Formula; Functional; Remark; ε(0)
non-crystalline Si0.446N0.554:H (8 at.% H, 2.869 g/cm3); ML-r2SCAN meta-GGA; a learned potential made the glass; 8.4
amorphous La79Ge21 oxynitride with 50% N; ML-r2SCAN meta-GGA; a learned potential made the glass; 26.8
amorphous In56Sn17Ga14Zn13 oxide; ML-r2SCAN meta-GGA; a learned potential made the glass; 15.2
non-crystalline Al-doped ZnO (24 cation % Al); ML-r2SCAN meta-GGA; a learned potential made the glass; 11.0